Properties predicted by machine learning for real and hypothetical materials (not calculations)

[an ML model of the study of adsorption in HSE06 (starting from r2SCAN's structures)] Co32Ni15Si (space group Cm, #8), (20-1) facet: E_ads(H) from HSE06 = -0.7 eV
[ML-r²SCAN] Mg3TiAu4 (space group Pmmm, #47): shear modulus G = 38 GPa
[ML-r²SCAN] NaLiSrRuSi (space group P4/nmm, #129): estimated band gap = 0.0 eV
[ML-r²SCAN] LaAl2N3 (space group Cmc21, #36) (remark: without LO-TO splitting): highest-frequency Γ mode without LO–TO splitting = 784 cm^-1
[ML-r2SCAN+rVV10 with HSE06 band edges] P4/nmm LaOF(100) on F-43m GaAs(111)A, fit 3: valence-band offset (LaOF minus GaAs) = -3.6 eV
[ML-HSE06] YZnCl5 (space group C2/c, #15): estimated band gap = 5.6 eV
[ML-HSE06] FePdPt2O6 (space group Cmmm, #65), (001) facet, from the bulk band edges: ionisation energy = 6.7 eV
[ML-r2SCAN+rVV10] monolayer BiOBr on CoSi2(110): unrelaxed work of adhesion = 0.3 J/m²
[ML-r2SCAN+rVV10] glassy 55.8SnO2–17.5Al2O3–12.3In2O3–14.3ZnO (mol%) (remark: a learned potential made the glass): mass per unit volume = 5.8 g/cc
[ML-r²SCAN] NbWMo2 (space group P4/mmm): estimated band gap = 0.0 eV
[ML-r2SCAN+rVV10] BaCaTe2 (space group Pca21, #29), (010) facet: ionisation energy = 4.7 eV
[ML-r²SCAN] Gd3Si5 on top of InGaAs2(001): interfacial energy σ = -0.1 J/m²